Surrogate-model predictions

{"formula": "alpha-quartz silicon(IV) oxide", "case": "pair made of a phosphorus-for-silicon substitution and an interstitial iron atom (P_Si–Fe_i)", "xc": "surrogate DFT-HSE06", "remark": "shallow levels aren't counted", "transition level above valence band (+1/0) [eV]": 5.47}
{"formula": "wurtzite gallium mononitride", "case": "pair made of a hafnium-for-gallium substitution and an interstitial beryllium atom (Hf_Ga–Be_i)", "xc": "surrogate DFT-HSE06", "remark": "shallow levels aren't counted", "transition level above valence band (+3/+1) [eV]": 2.84}
{"formula": "monoclinic zirconium(IV) oxide", "sg": "P21/c", "case": "pair made of a germanium-for-zirconium substitution and a tin-for-zirconium substitution (Ge_Zr–Sn_Zr)", "xc": "surrogate DFT-HSE06", "remark": "shallow levels aren't counted", "transition level above valence band (-2/-4) [eV]": 4.46}
{"formula": "β-gallium sesquioxide", "case": "pair made of a lanthanum-for-gallium substitution and a magnesium-for-gallium substitution (La_Ga–Mg_Ga)", "xc": "estimated DFT-HSE06", "remark": "shallow levels aren't counted", "transition level above valence band (0/-1) [eV]": 1.09}
{"formula": "wurtzite aluminium nitride", "case": "pair made of a tellurium-for-nitrogen substitution and a titanium-for-aluminum substitution (Te_N–Ti_Al)", "xc": "estimated DFT-HSE06", "remark": "shallow levels aren't counted", "transition level above valence band (+1/0) [eV]": 4.01}
{"formula": "sapphire (aluminum(III) oxide)", "case": "pair made of an indium-for-aluminum substitution and a molybdenum-for-aluminum substitution (In_Al–Mo_Al)", "xc": "ML-estimated DFT-HSE06", "remark": "shallow levels aren't counted", "transition level above valence band (0/-1) [eV]": 6.17}
{"formula": "baddeleyite-type hafnium(IV) oxide", "case": "pair made of an interstitial iron atom and an interstitial hydrogen atom (Fe_i–H_i)", "xc": "ML-predicted DFT-HSE06", "remark": "shallow levels aren't counted", "transition level above valence band (+2/+1) [eV]": 3.14}
{"formula": "Si2N2O", "sg": "Cmc21", "case": "Li on Si's site next to Mn on Si's site", "xc": "estimated DFT-HSE06", "remark": "shallow levels aren't counted", "transition level above valence band (-3/-4) [eV]": 4.75}